HfYLiS4 in Imma | ML-HSE06 | estimated bandgap 2.24 eV
Hf2BaF10 in C2/c | ML-GW (G0W0@r2SCAN) | estimated bandgap 11.12 eV
TiSc2Na2Se6 in C2/m | ML-HSE06 | estimated bandgap 1.33 eV
Ga6Tl9P5Se9S6 in P-1 | ML-HSE06 | estimated bandgap 1.88 eV